Estimates for ideal, clean interfaces

Task: estimate the surrogate r2SCAN+rVV10 result for the Ni₂In₃ (011̄1)/FeCo (110) interface.
Answer: work of separation 2.7 J/m²

Task: estimate the surrogate r2SCAN+rVV10 result for the Co₂FeAl (110)/CrSBr (001) interface (remark: this method failed a lab check: work of separation).
Answer: work of separation 0.29 J/m²

Task: estimate the surrogate r2SCAN+rVV10 result for I41/amd YPO4(110) on P42/mnm NiF2(100).
Answer: work of separation 1.84 J/m²

Q: What does surrogate r2SCAN+rVV10 give for P-62m Pd2Si(10-10) on P63/mmc Tc(10-11)?
A: The work of separation is 4.37 J/m².

Task: estimate the surrogate r2SCAN+rVV10 result for the MgO (100)/OsAs₂ (101) interface.
Answer: work of separation 0.66 J/m²

Task: estimate the surrogate r2SCAN+rVV10 result for P42/mnm CrO2(110) on P-62m NaO(10-10) (remark: this method failed a lab check: work of separation).
Answer: work of separation 1.95 J/m²

Task: estimate the surrogate r2SCAN+rVV10 result for Pm-3m RuAl(100) on Amm2 BaTiO3(100) (remark: this method failed a lab check: work of separation).
Answer: work of separation 2.63 J/m²

Task: estimate the surrogate r2SCAN+rVV10 result for the LaPb₃ (110)/Ba₃As₁₄ (010) interface (remark: this method failed a lab check: work of separation).
Answer: work of separation 0.86 J/m²

Q: What does surrogate r2SCAN+rVV10 give for the δ-NbN (100)/Ta (100) interface?
A: The work of separation is 2.91 J/m².

Task: estimate the surrogate r2SCAN+rVV10 result for Pm-3m HoTl(100) on Pm-3m CoAl(100).
Answer: work of separation 4.13 J/m²

Q: What does surrogate r2SCAN+rVV10 give for the CoGe (100)/TiSi (001) interface?
A: The work of separation is 2.71 J/m².

Task: estimate the surrogate r2SCAN+rVV10 result for the Sm₂O₂Te (101)/BaTiF₆ (101̄0) interface.
Answer: work of separation 0.64 J/m²

Task: estimate the surrogate r2SCAN+rVV10 result for Mo(110) on Si3N4(0001) (β-silicon nitride structure) (remark: this method failed its lab check).
Answer: work of separation 3.2 J/m²

Q: What does surrogate r2SCAN+rVV10 give for the hexagonal NbN (101̄0)/cubic LaAlO₃ (110) interface (remark: this method failed a lab check: work of separation)?
A: The work of separation is 1.6 J/m².

Q: What does surrogate r2SCAN+rVV10 give for the Ir (111)/Ni (100) interface?
A: The work of separation is 5.44 J/m².

Q: What does surrogate r2SCAN+rVV10 give for the Cu (100)/NaMgF₃ (101) interface (remark: this method failed a lab check: work of separation)?
A: The work of separation is 0.54 J/m².

Q: What does surrogate r2SCAN+rVV10 give for the In (101)/Sc₂Si₂O₇ (110) interface (remark: this method failed a lab check: a work of adhesion's change between two substrates)?
A: The work of separation is 0.42 J/m².

Q: What does surrogate r2SCAN+rVV10 give for P63/mmc NbSe2(0001) on I-42d CuInSe2(101) (remark: this method failed a lab check: work of separation)?
A: The work of separation is 0.33 J/m².

Q: What does surrogate r2SCAN+rVV10 give for the Ni₃Se₂ (101̄1)/CaMg₂N₂ (0001) interface (remark: this method failed a lab check: work of separation)?
A: The work of separation is 1.03 J/m².

Task: estimate the surrogate r2SCAN+rVV10 result for the DyH₂ (111)/TbMg (100) interface.
Answer: work of separation 1.54 J/m²

Q: What does surrogate r2SCAN+rVV10 give for Al3Sc(111) on CaSnO3(001) (orthorhombic perovskite structure) (remark: this method failed a lab check: a work of adhesion's change between two substrates)?
A: The work of separation is 2.6 J/m².

Task: estimate the surrogate r2SCAN+rVV10 result for the PrCd (111)/LaBi (100) interface.
Answer: work of separation 1.28 J/m²

Q: What does surrogate r2SCAN+rVV10 give for the Mo₃Si (100)/Pb (100) interface?
A: The work of separation is 2.35 J/m².

Q: What does surrogate r2SCAN+rVV10 give for the Ag (100)/Si (100) interface (remark: this method failed a lab check: work of separation)?
A: The work of separation is 1.96 J/m².

Q: What does surrogate r2SCAN+rVV10 give for the Zn (0001)/Nb₂O₅ (100) interface (remark: this method failed a lab check: a work of adhesion's change between two substrates)?
A: The work of separation is 0.55 J/m².

Task: estimate the surrogate r2SCAN+rVV10 result for the Cs₂ZrCl₆ (110)/TiNiSn (110) interface.
Answer: work of separation 0.44 J/m²

Task: estimate the surrogate r2SCAN+rVV10 result for I41/a BaWO4(101) on I4/mmm Bi2O2Te(112).
Answer: work of separation 0.63 J/m²

Q: What does surrogate r2SCAN+rVV10 give for the WC (101̄0)/V (100) interface?
A: The work of separation is 5.55 J/m².

Q: What does surrogate r2SCAN+rVV10 give for the SrNbO₃ (010)/TiGa₃ (001) interface?
A: The work of separation is 2.33 J/m².

Q: What does surrogate r2SCAN+rVV10 give for the BeTe (110)/CaHBr (001) interface?
A: The work of separation is 0.18 J/m².

Task: estimate the surrogate r2SCAN+rVV10 result for Fm-3m VN(100) on F-43m CuI(110) (remark: this method failed a lab check: work of separation).
Answer: work of separation 0.56 J/m²

Q: What does surrogate r2SCAN+rVV10 give for I-42d CuInTe2(110) on Pm-3m BaZrO3(110)?
A: The work of separation is 0.97 J/m².